Predictions of a model fitted to DFT for materials that may not exist (not calculations)

compound & method & remark & result \\
\hline
β-Ga2O3–β-Ga0.75Al1.25O3 heterointerface, strained to β-AlGaO3 (001) & an ML model of a dielectric-dependent hybrid + SOC & this method failed a lab check & electron barrier from β-Ga2O3 into β-Al1.25Ga0.75O3 1.21 eV \\
β-Al0.5In0.25Ga1.25O3–β-In0.5Al1.5O3 heterointerface, strained to β-In0.25Ga1.75O3 (−201) & an ML model of a dielectric-dependent hybrid + SOC & this method failed a lab check & electron barrier from β-Al0.5In0.25Ga1.25O3 into β-Al1.5In0.5O3 0.75 eV \\
Sr0.5Pb0.5Zr0.25Ti0.75O3–BaSn0.25Zr0.75O3 heterointerface, strained to SrZr0.75Sn0.25O3 (001) & an ML model of a dielectric-dependent hybrid + SOC & this method failed a lab check & electron barrier from Sr0.5Pb0.5Zr0.25Ti0.75O3 into BaZr0.75Sn0.25O3 1.84 eV \\
Pb0.5Sr0.5HfO3–PbSn0.75Hf0.25O3 heterointerface, strained to BaSn0.75Ti0.25O3 (001) & an ML model of a dielectric-dependent hybrid + SOC & this method failed a lab check & electron barrier from Sr0.5Pb0.5HfO3 into PbHf0.25Sn0.75O3 -1.00 eV \\
LaGaO3–LaScO3 heterointerface, strained to SrZr0.5Ti0.5O3 (001) & an ML model of a dielectric-dependent hybrid + SOC & this method failed a lab check & electron barrier from LaGaO3 into LaScO3 0.73 eV \\
BiIn0.25Sc0.75O3–Pb0.5Sr0.5SnO3 heterointerface, strained to BaSnO3 (001) & an ML model of a dielectric-dependent hybrid + SOC & this method failed a lab check & electron barrier from BiSc0.75In0.25O3 into Sr0.5Pb0.5SnO3 -0.60 eV \\
PbSnO3/PbTiO3 on SrTiO3(001) & an ML model of a dielectric-dependent hybrid + SOC & this method failed a lab check & electron barrier from PbSnO3 into PbTiO3 -0.24 eV \\
Bi0.5La0.5AlO3–PbTiO3 heterointerface, strained to Na0.5Ag0.5SbO3 (001) & an ML model of a dielectric-dependent hybrid + SOC & this method failed a lab check & electron barrier from La0.5Bi0.5AlO3 into PbTiO3 -0.91 eV \\
β-Ga1.75In0.25O3–β-Al0.25In0.5Ga1.25O3 heterointerface, strained to β-Al0.75Ga1.25O3 (−201) & an ML model of a dielectric-dependent hybrid + SOC & this method failed a lab check & electron barrier from β-In0.25Ga1.75O3 into β-Al0.25In0.5Ga1.25O3 -0.03 eV \\
KNbO3–Sr0.5Ba0.5TiO3 heterointerface, strained to SrTiO3 (001) & an ML model of a dielectric-dependent hybrid + SOC & this method failed a lab check & electron barrier from KNbO3 into Ba0.5Sr0.5TiO3 0.64 eV \\
SrHfO3–Bi0.5La0.5ScO3 heterointerface, strained to SrHfO3 (001) & an ML model of a dielectric-dependent hybrid + SOC & this method failed a lab check & electron barrier from SrHfO3 into La0.5Bi0.5ScO3 -1.40 eV \\
BaSnO3–SrSn0.5Zr0.5O3 heterointerface, strained to La0.5Y0.5ScO3 (001) & an ML model of a dielectric-dependent hybrid + SOC & this method failed a lab check & electron barrier from BaSnO3 into SrZr0.5Sn0.5O3 3.26 eV \\